Estimates, from a fitted model

Columns: ML-estimated band gap E_g [electron volts]; ML-estimated enthalpy of formation [eV/atom]
Dy1 Pr1 Te3, 0.8, -1.64
Ge1 Pb2 S3, 1.3, -0.46
GaLaS2O, 2.8, -2.19
TlGa0.75Sb0.25Te3, 0.72, -0.29
Cu₂Sn₀.₅Ge₀.₅S₃, 1.3, -0.41
La1.88Sm0.12MgPtO6, 2.4, -2.81
Lu0.3La0.7VO4, 3.4, -3.15
Al1 B1 Li2 S3 Se1, 3.9, -1.14
Al2 Ba3 O16 P4, 6.8, -3.15
Cu1 K2 O6 Pt2, 1.6, -1.08
Ca1 Gd2 O4, 5.3, -3.62
Ag₂Ba₀.₅Sr₀.₅SiS₄, 2.3, -1.04
BaAl2SnS6, 3.0, -1.36
Be₂.₉₈Zn₀.₀₂N₂, 3.8, -1.23
Cu₀.₇₈In₀.₁Ga₀.₉Se₂, 1.5, -0.60
S1 Si1 Sn1, 1.0, -0.35